# Predictions of a model fitted to DFT for materials that may not exist (not calculations)

crystal	symmetry	case	theory	remark	result
Sr2CaO3	P-3m1	N on O's site	ML-r2SCAN with HSE06 band edges	further charges may be stable	(0/-1) charge transition level above the VBM 2.58 eV
Pt$_{3}$Sn/Si(001) interface	-	-	ML-r2SCAN with HSE06 band edges	this method failed a lab check	n-type barrier height 0.65 eV
amorphous Si68Y32 oxynitride with 21% N	-	-	ML-DFT-r2SCAN	a learned potential made the glass	formation energy per atom -2.76 eV atom⁻¹
In$_{5}$As$_{3}$Se$_{3}$	Cm	-	ML-r2SCAN+rVV10	-	ΔE$_{f}$ -0.49 eV atom⁻¹
C2/m MgMoO4(110) on R-3m Sr2NI(0001), fit 2	-	-	ML-r2SCAN+rVV10 with HSE06 band edges	-	valence-band edge of MgMoO$_{4}$ above that of Sr$_{2}$NI -1.82 eV
GaScSeO$_{6}$	P$\bar{3}$1c	at 300 K	ML-DFT-r2SCAN	-	monoisotopic lattice thermal conductivity 11.4 W/m-K
tetragonal CdAs$_{2}$(100)/orthorhombic CaSc$_{2}$O$_{4}$(100) heterostructure	-	-	ML-r2SCAN+rVV10 with HSE06 band edges	-	valence-band edge of CdAs$_{2}$ above that of CaSc$_{2}$O$_{4}$ 2.22 eV
fcc Au(111) deposited on trirutile Bi$_{2}$MgO$_{6}$(100)	-	-	ML-r2SCAN+rVV10	this method failed a lab check	work per unit area to separate the interface into two free surfaces 1.42 J/m²
amorphous SiO$_{2}$/HfO$_{2}$ with a mixed-oxide dipole layer (75% Sc, 25% Ge)	-	-	ML-DFT-r2SCAN	a learned potential made the glass; this method failed a lab check; the HfO2 is largely crystalline	threshold voltage shift -0.119 V
cobalt copper oxide Co$_{2}$CuO$_{4}$	P4/ncc	$\mathrm{O_{i}}$ diffusion, ion charge: -2, path: the easiest	ML-HSE06 on a learned potential's paths	-	diffusion barrier 0.72 eV
amorphous Si10Se70Te20	-	-	ML-r2SCAN+D3	a learned potential made the glass	formation energy per atom -0.04 eV atom⁻¹
strontium calcium silicide SrCaSi	F$\bar{4}$3m	(100) slab	ML-DFT-r2SCAN	-	valence band maximum below the vacuum level 2.71 eV
monolayer BiOBr on Cu(110)	-	-	ML-r2SCAN+rVV10 with HSE06 band edges	this method failed a lab check	n-type barrier height -0.58 eV
Ru(11$\bar{2}$0)–single-layer MoSi$_{2}$N$_{4}$ interface	-	-	ML-r2SCAN+rVV10	-	work per unit area to rigidly separate the interface 0.86 J/m²
Al0.8125Ga0.1875P/GaAs0.125P0.625Sb0.25 on GaP(001)	-	-	ML-HSE06 + SOC	this method failed a lab check	valence-band edge of Al$_{0.8125}$Ga$_{0.1875}$P above that of GaAs$_{0.125}$P$_{0.625}$Sb$_{0.25}$ -1.34 eV
(0001)-oriented InGe$_{3}$Te surface	R$\bar{3}$m	-	ML-r2SCAN+rVV10	-	valence band maximum below the vacuum level 5.09 eV
cubic Nb$_{3}$Al$_{2}$C(100) deposited on cubic SiGe(110)	-	-	ML-r2SCAN+rVV10	this method failed a lab check	work per unit area to separate the interface into two free surfaces 2.87 J/m²
hexagonal MoS$_{2}$(0001)/monoclinic Ba$_{3}$As$_{14}$(010) heterostructure	-	-	ML-r2SCAN+rVV10 with HSE06 band edges	-	valence-band edge of MoS$_{2}$ above that of Ba$_{3}$As$_{14}$ -0.13 eV
barium cobalt silicide BaCoSi$_{2}$	Pbcm	-	ML-DFT-r2SCAN	-	estimated bandgap 0.00 eV
skutterudite IrAs$_{3}$	-	phosphorus substituting for arsenic, in the growth that favours it most	ML-r2SCAN with HSE06 band edges	further charges may be stable	defect formation energy E^f for a mid-gap Fermi level 0.01 eV
SnMg$_{6}$Mn$_{3}$SbSi$_{3}$	Pm	-	ML-DFT-r2SCAN	-	bulk modulus K 60 GPa
bismuth manganese telluride Bi$_{6}$MnTe$_{10}$	R$\bar{3}$m	-	ML-r2SCAN+rVV10 and PBEsol+U	-	high-frequency dielectric constant ε$_{∞}$ 25.8
InAgSeS	Cc	phosphorus substituting for sulfur	ML-DFT-HSE06	further charges may be stable	(0/-1) charge transition level above the VBM 0.71 eV
Ag2SiSeTe2	Cmc21	-	ML-DFT-HSE06	-	high-frequency dielectric constant ε$_{∞}$ 8.4
Ac3Bi9Mo2O24	R-3	-	ML-DFT-HSE06	-	estimated bandgap 2.88 eV
(104)-oriented intermetallic CaMgPd$_{2}$ surface	P4/mmm	-	ML-DFT-PBEsol	-	work function Φ 3.31 eV
trigonal Li$_{2}$CeP$_{2}$(0001) deposited on tetragonal TeO$_{2}$(100)	-	-	ML-r2SCAN+rVV10	this method failed a lab check	work per unit area to separate the interface into two free surfaces 1.04 J/m²
aluminum gallium iron oxide Al$_{3}$Ga$_{3}$Fe$_{2}$O$_{12}$	C2/m	at 300 K	ML-r2SCAN+U	-	monoisotopic lattice thermal conductivity 16.5 W/m-K
non-crystalline Se-Sb-Ge (38 at.% Sb and 17 at.% Ge, balance Se)	-	-	ML-r2SCAN+rVV10	a learned potential made the glass	ρ 5.24 g/cc
SnTi$_{2}$IrRa$_{4}$O$_{12}$	P6$_{3}$mc	-	ML-G0W0 with spin-orbit coupling	-	estimated bandgap 1.60 eV
V$_{10}$Tl$_{2}$Hf$_{15}$Fr$_{3}$Te$_{40}$	P2/c	-	ML-DFT-r2SCAN	without LO-TO splitting	ω$_{max}$(Γ) 244 cm⁻¹
Gd$_{3}$Si$_{5}$/AlAs(110) interface	-	-	ML-DFT-r2SCAN	-	interface energy per unit area 0.10 J/m²